Formula & Space group & Functional & 450 nm reflectance [%] \\
\hline
Al2Sr3 & C2/c, No. 15 & ML-r²SCAN & 47.4 \\
FeTa12Ba13O36 & Pmm2, No. 25 & ML-r²SCAN & 9.2 \\
PtPdSc2 & Amm2, No. 38 & ML-r²SCAN & 43.8 \\
Sn2InPtBa & Imm2, No. 44 & ML-r²SCAN & 51.6 \\